Every entry in this file is a machine-learned estimate of what the listed functional would return, not a calculated or measured result. Some random noise has been added.

This section concerns the Au(111)-on-RuO2(101) (rutile structure) interface carrying a sheet density of 1.1e15 B atoms per cm² (remark: not checked against measurements), whose interfacial work of separation in ML-r2SCAN is 1.2 J/m².
We report the ML-r2SCAN separation energy per unit area (after relaxation, impurity kept on the side that minimizes the energy) for Ti-ended 211 MAX-type Ti2AlC(0001) coated with Zn(0001), with 5.3 atoms/nm² of P at the boundary (remark: not checked against measurements) as 1.62 J/m2.
Result for the interface between Rh(111) and Si3N4(0001) (α-silicon nitride structure) containing 7.7 Mg atoms per square nanometre (remark: not checked against measurements), ML-r2SCAN level, relaxed work of separation (cost per unit area of detaching the film, with the impurity on the more favourable face): about 2.0 J/m2.
What does ML-r2SCAN give for the relaxed interfacial work of separation of a film of Cr(110) on rock salt-type NbN(110) with 0.62 ML of H at the interface (remark: not checked against measurements)? 2.55 J/m2.
Note that the ML-r2SCAN+rVV10 relaxed work of separation (impurity left on the energetically preferred surface) for the RuAl(110)/rock salt-type VC(110) junction incorporating a sheet density of 1.1e15 S atoms per cm² (remark: this method has passed no lab check, and failed one on pairs that react) is 1.56 J/m².
Evaluating the work of separation (relaxed, with the impurity staying on whichever surface gives the lower energy) for Sb(0001) on B-ended ScB2(11-21) (aluminium diboride structure) with 2.33 ML of Cl where the two meet (remark: this method has passed no lab check, and failed one on pairs that react) with ML-r2SCAN+rVV10 gives about 0.9 J/m².
According to ML-r2SCAN, the relaxed work of adhesion for the Ni(001)/rock salt-type VC(001) stack with 13.0 atoms/nm² of C between the layers (remark: not checked against measurements) equals 1.8 J/m².
The value we adopt for the ML-r2SCAN relaxed film-substrate work of separation of Ir(111) in contact with Ru-ended caesium chloride-type RuSi(111) across an interface containing Cl at an areal density of 2.3 nm^-2 (remark: not checked against measurements) is 1.79 J/m².
In the case of an interface holding Mn impurities at 1.4e15 cm⁻² between Sn(100) and C40-type TaSi2(10-11) (remark: not checked against measurements), the work of separation from ML-r2SCAN is 2.6 J/m2.
[ML-r2SCAN+rVV10] The relaxed work of separation (impurity left on the energetically preferred surface) for a film of In(101) on HfC(110) (rock salt structure) with a sheet density of 1.1e15 S atoms per cm² at the interface (remark: this method has passed no lab check, and failed one on pairs that react) is 0.9 J/m².
Turning to Rh(111) bonded to HfO2(001) (tetragonal zirconia structure) with a sheet density of 1.0e15 H atoms per cm² in between (remark: this method failed a lab check: a work of adhesion's change between two substrates), the ML-r2SCAN+rVV10 relaxed work of adhesion amounts to 0.5 J/m².
ML-r2SCAN puts the impurity-modified work of separation for an overlayer of Ag(111) on Nb2O5(111) (B-type pentoxide structure) with 1.2e15 H atoms per square centimetre at the buried interface (remark: not checked against measurements) at 0.21 J/m2.
ML-r2SCAN | Cd(0001) in contact with polar orthorhombic hafnia-type HfO2(110) across an interface containing 10.9 B atoms per square nanometre (remark: not checked against measurements) | relaxed separation work (lower of the values for leaving the impurity on the film or on the substrate) | 0.9 J/m²
Using ML-r2SCAN+rVV10, we find that the interfacial work of separation for Mo(110) deposited over O at a dose of 2.1e14 cm^-2 on HfO2(111) (baddeleyite structure) (remark: this method failed a lab check: a work of adhesion's change between two substrates) is 1.8 J/m².
